# Learned estimates of DFT results for real and hypothetical materials (not calculations)

When crystalline Zr3WC4 deposited on a-Al2O3, with 2 O/nm² at the interface is calculated with ML-r²SCAN (remark: a learned potential made the glass), the unrelaxed W_sep is 2.9 J/m^2.
When ordered Ba0.2Ca0.8Mg (P2/c) is calculated with ML-r²SCAN, the enthalpy of formation is 0.0 eV/atom.
We ran ML-r2SCAN+rVV10 with HSE06 band edges on Te on Se's site in Se (P3121) (remark: further charges may be stable) and found that its acceptor ionization energy (0/-) is 1.3 eV.
When Ta3Y deposited on a-SiO2 is calculated with ML-r²SCAN (remark: a learned potential made the glass), the unrelaxed W_sep is 2.7 J/m^2.
When Li2Ca5Sc3Pt5 (P1) is calculated with ML-r²SCAN, the shear modulus of elasticity is 21 GPa.
When Ge14H12BrNMn4 (C2) is calculated with ML-r2SCAN+rVV10, the hole effective mass mh* is 4 mₑ.
We ran ML-r²SCAN on ScGaSiO5 (C2/m) (at 300 kelvin) and found that its lattice contribution to thermal conductivity in the isotopically pure limit is 10 W/mK.
We ran ML-r²SCAN on Cu4B4TeSe7 (C2) and found that its bulk elastic modulus is 91 GPa.